This document contains no calculations or measurements, only machine-learned estimates of what each named method would give. Some random noise has been added.

Evaluating the binding energy for Na substituting for W adjacent to the Zr_W substitutional defect in bulk 2H-WS2 (remark: all defects neutral) with ML-predicted HSE06 gives about 0.3 eV.
The ML-predicted HSE06 functional places the defect binding energy (pair and separate parts all uncharged, positive means bound) for an interstitial Ag atom as a nearest neighbour of Ru occupying one Al site in LaAlO3 at 0.9 eV.
According to ML-predicted HSE06, the neutral binding energy (referenced to the two isolated neutral defects, positive if pairing is favoured) for an extra H atom between lattice sites next to Zr on the Ge sublattice in SiGe equals 1.59 eV.
According to ML-predicted HSE06, the binding energy (energy released when two neutral defects form a neutral pair) for a pair of adjacent defects in Si comprising Ru on the Si sublattice and substitutional Sr equals 1.76 eV.
Property: neutral-state binding energy; system: the C vacancy adjacent to a single Mn atom replacing Si in SiC (F-43m); ML-predicted HSE06 value: 2.49 eV.
Density functional theory with ML-predicted r2SCAN puts the segregation energy (dopant energy at the best interface site minus that inside the semiconductor) for the Cr interstitial sitting between the LaGe film and the SiGe(001) surface (remark: an idealized interface) at about -1.7 eV.
The table lists the ML-predicted r2SCAN+rVV10 relaxed interfacial work of separation for the Sb(0001)/S-ended 211 MAX-type Ti2SC(0001) boundary decorated with F impurities at 1.2e15 cm⁻² (remark: this method has passed no lab check, and failed one on pairs that react) as 0.63 J/m².
With the ML-predicted r2SCAN+rVV10 functional, the film-substrate work of separation (including relaxation, with the impurity remaining on the surface where it is more stable) for the Sb(0001)/KMgF3(110) (cubic perovskite structure) interface with 12.8 atoms/nm² of H (remark: this method failed a lab check: a work of adhesion's change between two substrates) works out to 0.06 J/m².
For the Ni(111)/rutile-type RuO2(100) junction incorporating 5.4 Cl atoms per square nanometre (remark: not checked against measurements), the ML-predicted r2SCAN relaxed adhesion energy (work per area to split the interface, minimized over which surface keeps the impurity) is about 0.6 J/m2.
In the case of a film of Co(0001) on Ti-ended PbTiO3(100) (tetragonal perovskite structure) with Si impurities at 9.2e14 cm⁻² at the interface (remark: not checked against measurements), the relaxed work of separation from ML-predicted r2SCAN is 1.56 J/m².
ML-predicted HSE06 binding energy for Cr at an interstitial site directly beside an extra Ag atom between lattice sites in Sc2O3 (Ia-3) (remark: all defects neutral): about 0.4 eV.
Method: ML-predicted r2SCAN; property: relaxed separation work; structure: the Ir(001)/CaF2(111) (fluorite structure) boundary decorated with an amount of F equivalent to 0.53 ML (remark: not checked against measurements); value: 0.3 J/m².
The predicted neutral-pair binding energy (positive when the pair is more stable than its separate neutral parts) for a pair of adjacent defects in AlAs comprising interstitial Nb and Sc at an interstitial site, using ML-predicted HSE06, is 1.3 eV.
The entry for substitutional Sn where Sc3Si5 meets SiGe(001) (remark: an idealized interface) records the ML-predicted r2SCAN energy of segregation (dopant at the optimal interface site minus dopant in the semiconductor) as about -0.3 eV.
